compound & symmetry & functional & remark & highest Γ-point phonon frequency [cm⁻¹] \\
\hline
K2Ge3O6 & Pnma & ML-DFT-r2SCAN & without LO-TO splitting & 867 \\
Ni3Au & Pm-3m & ML-DFT-r2SCAN & without LO-TO splitting & 251 \\